Machine-learning estimates for known or invented materials (not simulated directly):

[ML-r2SCAN+U] Cu2Fe2O13Rh3Zn3 [R3m]: shear modulus G = 58 GPa
[ML-r2SCAN+U and HSE06] O3VZn [P-4m2]: high-frequency dielectric constant ε∞ = 4.24
[ML-r2SCAN+rVV10] BaCuTe3Y [Cmcm], neutral Va_Cu, Cu-rich: E_f = 0.32 eV
[ML-r2SCAN+rVV10 with HSE06 band edges] Ga4SnTe7 [Pc], In_Sn, in the growth that favours it most (remark: further charges may be stable): formation energy (EF = Eg/2) = 0.45 eV
[ML-PBEsol+U] SiTaO4 [I41md] (remark: without LO-TO splitting): highest Γ-point phonon frequency = 913 cm⁻¹
[ML-r²SCAN] HfPd14V [P4/mmm], V and Pd on each other's sites, charge: 0: E_f (close antisite pair) = 0.53 eV
[ML-r²SCAN] Hf21Mg3Rh4Te20 [Immm]: estimated VBM–CBM gap = 0.00 eV
[ML-GGA-PBEsol] As2Ir2Sr(100) surface [I4/mmm]: surface energy per unit area = 0.73 J/m²
[ML-r²SCAN] LaYTiO5 [P4/mmm], (201) surface: surface energy per unit area = 0.85 J/m²
[ML-r2SCAN+rVV10] Mo(110)/ML PbI2: unrelaxed work of adhesion = 2.13 J/m²
[ML-r²SCAN] CoFe5Zr6 [Immm]: free-carrier plasma frequency = 3.80 eV
[ML-r²SCAN] a-Ca27Ga38P35 (remark: a learned potential made the glass): energy of formation = -0.61 eV per atom